## ScRe2/Si (100) contact, with segregated Li
ML-r2SCAN results
γ_int: 0.27 J/m2

## monoclinic ZnSn2O5 in Cc, no. 9
ML-r2SCAN results
predicted band gap: 1.63 eV

## HgZn4Se4S in Imm2
ML-r2SCAN results
electron band mass: 0.120 m_0

## monoclinic Sr5Ge5Si2 in C2/m, no. 12
ML-r2SCAN results
free-carrier plasma frequency: 2.60 eV

## F-43m ScPtSb (110) covered by Pnma CoB (001), coincidence cell 2
ML-r2SCAN+rVV10 with HSE06 band edges results
remark: this method failed a lab check
Ec − EF at the interface: 0.84 eV

## LaGaO3/Ba0.5Sr0.5Zr0.25Sn0.75O3 on KNbO3(001)
an ML model of a dielectric-dependent hybrid with spin–orbit coupling results
remark: this method failed a lab check
valence-band edge of LaGaO3 above that of Ba0.5Sr0.5Zr0.25Sn0.75O3: 0.60 eV

## monoclinic TlAgFe2Br8 in C2/m, no. 12
ML-r2SCAN+U+rVV10 results
predicted band gap: 1.46 eV

## tetragonal SrPt2S2C in I4/mmm, no. 139
ML-r2SCAN results
free-carrier plasma frequency: 3.00 eV

## orthorhombic GeMoS4 in Cmm2, no. 35, Mo on the Ge site, growth conditions most conducive to defect formation
ML-r2SCAN+rVV10 with HSE06 band edges results
remark: further charges may be stable
ΔHf (EF = E_VBM + Eg/2): 1.28 eV

## Mg8In3Bi2 in Cmmm, (130) surface
ML-r2SCAN results
*H2O adsorption energy ΔE from r2SCAN: -0.83 eV

## (111) cubic Ni6GaIn surface in Fm-3m, no. 225
ML-r2SCAN results
r²SCAN ΔE_ads(O): 0.09 eV

## Fe5Ta2B3 metallic glass
ML-r2SCAN results
remark: a learned potential made the glass
per-atom formation energy: -0.06 eV/atom